Learned estimates of DFT results for real and hypothetical materials

[ML-r2SCAN+rVV10] non-crystalline La2O3-ZrO2-SrO-TiO2 (molar ratio 28.2:29.5:25.6:16.7) (remark: a learned potential made the glass): formation energy per atom = -3.60 eV/atom
[ML-r2SCAN+rVV10] non-crystalline N51Zr49 (2.558 g/cm3) (remark: a learned potential made the glass): formation energy per atom = -1.71 eV/atom
[ML-r2SCAN+rVV10] non-crystalline Se50Ge28S22 (remark: a learned potential made the glass): formation energy per atom = -0.19 eV/atom
[ML-r²SCAN] a-Zr57Ca20Pd16Ti7 (remark: a learned potential made the glass): formation energy per atom = -0.04 eV/atom
[ML-r²SCAN] a-Fe77Co17Zr6 (remark: a learned potential made the glass): formation energy per atom = 0.07 eV/atom
[ML-r2SCAN+rVV10] non-crystalline Te86Ga14 (remark: a learned potential made the glass): formation energy per atom = -0.02 eV/atom
[ML-r2SCAN+rVV10] non-crystalline La0.68Y0.32O0.47N0.68 (remark: a learned potential made the glass): formation energy per atom = -2.31 eV/atom
[ML-r2SCAN+rVV10] non-crystalline Te74W18Se8 (remark: a learned potential made the glass): formation energy per atom = -0.03 eV/atom
[ML-r2SCAN+rVV10] non-crystalline SiO2/ZrO2-doped HfO2 (21 mol% SiO2 and 3 mol% ZrO2) (remark: a learned potential made the glass): formation energy per atom = -3.55 eV/atom
[ML-r2SCAN+rVV10] non-crystalline Ga2O3-SnO2-In2O3-ZnO (molar ratio 22.7:39.7:19.1:18.4) (remark: a learned potential made the glass): formation energy per atom = -1.82 eV/atom
[ML-r2SCAN+rVV10] amorphous Sn65Si15Hf12Al8 oxide (remark: a learned potential made the glass): formation energy per atom = -2.23 eV/atom
[ML-r2SCAN+rVV10] non-crystalline HfO2-Nb2O5-ZnO-SiO2 (molar ratio 80.4:5.8:8.5:5.3) (remark: a learned potential made the glass): formation energy per atom = -3.47 eV/atom